Q: What does ML-r²SCAN give for SiO2 with a Pt3V overlayer (remark: a learned potential made the glass; this method failed a lab check)?
A: The effective work function is 4.86 eV.

Q: What does ML-HSE06 give for orthorhombic La2Fe4BiF17 in Fdd2?
A: The predicted band gap is 3.30 eV.

Task: estimate the ML-HSE06 result for amorphous Ge35.5Sr2.3O40.5N21.8 (remark: a learned potential made the glass).
Answer: predicted gap with tail states 3.39 eV

Q: What does ML-HSE06 + spin-orbit coupling give for the interface of Zn0.3125Mg0.6875S0.0625Se0.9375 with In0.6875Ga0.3125As0.3125P0.6875 grown on InP(001) (remark: this method failed a lab check)?
A: The electron barrier from the first layer into the second is -0.68 eV.

Q: What does ML-r²SCAN give for the VSb2/AlGaN2(10-10) interface?
A: The interface energy is 1.66 J/m².

Q: What does an ML model of a calculation of effective masses (r2SCAN on HSE06's structure, without spin-orbit coupling) give for monoclinic MgZnAl2SiTe3 in Pc?
A: The mean hole mass is 0.57 mₑ.

Q: What does ML-HSE06 with spin-orbit coupling where it matters, averaged at 300 K, over all directions give for TlSc13Te20 in C2/m?
A: The mean hole mass in HSE06 is 0.45 mₑ.

Q: What does ML-r²SCAN give for orthorhombic SrLiY10Bi3O21 in Cmcm?
A: The electron effective mass is 1.14 m_e.